Values estimated by a neural network

1. PbHf0.25Ti0.75O3/LaGa0.25Sc0.75O3 on SrTiO3(001): an ML model of a dielectric-dependent hybrid + SOC (remark: this method failed a lab check) E$_{v}$(PbHf$_{0.25}$Ti$_{0.75}$O$_{3}$) - E$_{v}$(LaGa$_{0.25}$Sc$_{0.75}$O$_{3}$) 1.06 eV
2. scandium tungsten arsenide ScWAs$_{4}$ [Cm]: ML-r2SCAN bulk modulus B 109 GPa
3. Ca$_{2}$AcCdSi$_{3}$Au [Fmmm]: ML-r2SCAN shear modulus 40.3 GPa
4. MgZnS2 [P-4m2], Mg and Zn on each other's sites, charge: 0: ML-r2SCAN total energy change on exchanging the positions of two nearby atoms -0.07 eV
5. ZrCu3Ag3GeF15 [C2/c]: ML-HSE06 predicted band gap 0.06 eV
6. (11$\bar{2}$2)-oriented V$_{5}$Si$_{3}$N surface [P6$_{3}$/mcm]: ML-r2SCAN surface energy γ 2.33 J/m²
7. V$_{4}$Nb$_{2}$Rb$_{3}$K$_{3}$O$_{18}$ [P$\bar{1}$]: ML-r2SCANh (remark: without LO-TO splitting) top zone-centre optical mode 1006 cm-1
8. Pt, dilute Pd solute: ML-r2SCAN solution energy relative to the elemental solute -0.21 eV
9. a-Nb$_{0.8}$Nd$_{0.2}$O$_{2.3}$ deposited on GaN: ML-r2SCAN with hybrid band edges (remark: a learned potential made the glass; this method failed a lab check; 4f levels left out) ΔE$_{c}$ (barrier for electrons) 1.01 eV
10. amorphous Ge22Si13As65: ML-r2SCAN+D3 (remark: a learned potential made the glass) predicted band gap (tail states excluded) 1.42 eV
11. zinc titanium oxide Zn$_{2}$Ti$_{3}$O$_{8}$ [P4$_{3}$32], aluminum at the zinc position ($\mathrm{Al_{Zn}}$): ML-r2SCAN with HSE06 band edges (remark: further charges may be stable) (0/+1) defect level above the top of the valence band 4.06 eV
12. La(111) on Al2O3(11−20) (corundum structure): ML-r2SCAN+rVV10 with HSE06 band edges Schottky barrier to the conduction band 2.58 eV
13. amorphous Si62Nb33B5 oxynitride with 37% N: ML-r2SCAN with HSE06's shift (remark: a learned potential made the glass; this method failed a lab check) predicted Tauc gap 3.43 eV
14. amorphous Te$_{0.55}$Si$_{0.32}$Ti$_{0.13}$O$_{x}$: ML-r2SCAN+rVV10 (remark: a learned potential made the glass) tensile modulus 54 GPa
15. mercury cadmium telluride Hg$_{2}$CdTe$_{3}$ [Cmc2$_{1}$], neutral tellurium vacancy ($\mathrm{V_{Te}}$), Te-rich chemical potentials: ML-r2SCAN+rVV10 E$_{f}$ 1.61 eV
16. rubidium lutetium manganese telluride RbLuMnTe$_{3}$ [Cmcm], tellurium diffusing interstitially, path: the easiest: ML-r2SCAN on a learned potential's paths E$_{mig}$ 0.34 eV
17. amorphous Si74Zr26 oxynitride with 37% N: ML-r2SCAN+rVV10 (remark: a learned potential made the glass) tensile modulus 126 GPa
18. bismuth magnesium vanadium oxide BiMgVO$_{5}$ [P2$_{1}$/c], hydrogen at an interstitial site ($\mathrm{H_{i}}$): ML-r2SCAN with HSE06 band edges (remark: further charges may be stable) (0/+1) defect level above the top of the valence band 3.05 eV
19. CaCr3Se7O27 [Cm]: ML-r2SCAN+U bulk modulus B 39.1 GPa
20. scandium zirconium silicide Sc$_{3}$ZrSi$_{4}$ [Pm$\bar{3}$m]: ML-r2SCAN room-temperature resistivity 23.8 μΩ cm
21. silver vanadium oxide Ag$_{11}$V$_{4}$O$_{16}$ [P$\bar{1}$], neutral silver vacancy ($\mathrm{Vac_{Ag}}$), Ag-rich chemical potentials: ML-r2SCAN E$_{f}$ 0.43 eV
22. Mn-Pd compound MnPd [Pmma]: ML-r2SCAN shear modulus 63 GPa
23. BS [R$\bar{3}$m], phosphorus at the sulfur position ($\mathrm{P_{S}}$): ML-HSE06 (remark: further charges may be stable) acceptor ionization energy (-1/0) 0.77 eV
24. Ti-Zn-Ir-Pd compound Ti$_{9}$Zn$_{2}$IrPd$_{3}$ [P4/mmm]: ML-r2SCAN formation energy per atom -0.47 eV/atom
25. magnesium iron telluride Mg$_{2}$FeTe$_{3}$ [Imm2]: ML-r2SCAN+rVV10 and HSE06 ε$_{s}$ 7.8
26. KCoIrSe3 [P21/m]: ML-r2SCAN effective mass (holes) 3.3 m0
27. amorphous Ta61Sr23Sb16 oxide: ML-r2SCAN (remark: a learned potential made the glass) formation energy per atom (ΔE$_{f}$) -2.89 eV/atom
28. amorphous S$_{0.7}$Al$_{0.25}$As$_{0.05}$: ML-r2SCAN with HSE06's shift (remark: a learned potential made the glass; this method failed a lab check) predicted Tauc gap 2.52 eV
29. ZnCu$_{2}$SiTe$_{3}$S [P1]: ML-HSE06 predicted band gap 1.48 eV
30. Sr-Pt-In compound Sr$_{3}$PtIn [C2/m]: ML-r2SCAN predicted band gap 0.00 eV
31. Ga7FeNi [R-3m], Ni and Ga on each other's sites, charge: 0: ML-r2SCAN total energy change on exchanging the positions of two nearby atoms 1.01 eV
32. Ca$_{2}$Ba$_{3}$Si$_{2}$N$_{6}$ [C2/c], nitrogen vacancy ($\mathrm{V_{N}}$): ML-r2SCAN with HSE06 band edges (remark: further charges may be stable) (0/+1) defect level above the top of the valence band 2.37 eV